Rough figures, taken from calculations and perturbed at random

1. HfO2 (space group Pca21), C on O's site next to Ta on Hf's site: approximate HSE transition level below conduction band (-1/-3) 0.62 eV
2. beta-Ga2O3 (space group C2/m), Al–O defect pair (Al_Ga–O_i): approximate HSE transition level below conduction band (0/-2) 0.97 eV
3. wurtzite AlN (space group P63mc), Hf on Al's site next to Si on Al's site: approximate HSE (remark: the host may rearrange around Hf_Al–Si_Al(-2)) transition level below conduction band (-1/-2) 0.2 eV
4. 4H-SiC (space group P63mc), B on Si's site next to Be on Si's site: approximate HSE transition level below conduction band (0/-1) 2.81 eV